Surrogate-model predictions

zinc-blende InP, H_i-K_i complex
functional: ML-HSE06
binding energy associated with H_i(+1) + K_i(+1) → H_i–K_i(+2): -0.14 eV

monoclinic HfO2, complex of Be on the Hf site and a Be atom occupying a Hf site
functional: estimated HSE06
binding energy (attraction positive) for Be_Hf(0) + Be_Hf(0) → Be_Hf–Be_Hf(0): 1.95 eV

monoclinic Ga2O3, substitutional Mo on the Ga site paired with a single P atom replacing Ga at nearest-neighbour distance
functional: ML-predicted HSE06
binding energy (positive if they attract) (Fermi level at mid-gap): -0.51 eV

alpha-Al2O3 (R-3c), nearest-neighbour pair of one Be atom in place of a host Al atom and Fe substituting for Al
functional: ML-predicted HSE06
fixed-charge binding energy (q = +1): 0.69 eV

alpha-quartz SiO2 (P3221), As_Si-Li_Si pair
functional: ML-estimated HSE06
binding energy (positive if they attract) (between neutral defects): 4.37 eV

wurtzite AlN (P63mc), Be on Al's site next to interstitial Fe
functional: estimated HSE06
stabilization energy of the pair in Be_Al(-1) + Fe_i(+1) → Be_Al–Fe_i(0): 1.27 eV

silicon, interstitial Ni adjacent to an interstitial H atom
functional: ML-estimated HSE06
binding energy (Fermi level at mid-gap): 0.26 eV

rutile SnO2 (P42/mnm), Hf substituting for Sn beside a Ga atom occupying a Sn site
functional: surrogate HSE06
binding energy (positive if they attract) (Ga_Sn(-1) + Hf_Sn(0) → Ga_Sn–Hf_Sn(-1)): 0.11 eV

germanium, Br on Ge's site next to Se on Ge's site
functional: ML-estimated HSE06
binding energy (positive if they attract) (Br_Ge(0) + Se_Ge(+2) → Br_Ge–Se_Ge(+2)): 1.4 eV

hexagonal GaN, single Y atom replacing Ga paired with the Ca-on-Ga substitution at nearest-neighbour distance
functional: estimated HSE06
binding energy (positive if they attract) (Ca_Ga(0) + Y_Ga(0) → Ca_Ga–Y_Ga(0)): -0.01 eV

zircon-type ZrSiO4, Ti_Si substitution beside a P atom occupying a Zr site
functional: surrogate HSE06
energy released by the reaction P_Zr(+2) + Ti_Si(0) → P_Zr–Ti_Si(+2): 0.61 eV

zinc-blende GaAs, Nb on the Ga sublattice and Mo on the Ga sublattice side by side
functional: estimated HSE06
equilibrium binding energy at the valence band's top: -0.68 eV

Hf0.5Zr0.5O2 in hafnia's polar orthorhombic form, with Hf and Zr in alternate (001) planes, Cu_Hf-Cu_i complex
functional: ML-estimated HSE06
binding energy when E_F lies at the host's own trapped hole's level: 0.7 eV

4H-SiC, Ga_Si-Se_C pair
functional: ML-HSE06
binding energy, neutral complex from neutral partners: 3.27 eV

monoclinic ZrO2 (P21/c), Cl on the O sublattice immediately neighbouring In on the Zr sublattice
functional: ML-estimated HSE06
binding energy (positive if they attract) (Cl_O(0) + In_Zr(-1) → Cl_O–In_Zr(-1)): 0.8 eV

β-Si3N4, Li_i defect adjacent to substitutional Zr on the Si site
functional: surrogate HSE06
binding energy associated with Zr_Si(-1) + Li_i(+1) → Zr_Si–Li_i(0): 1.11 eV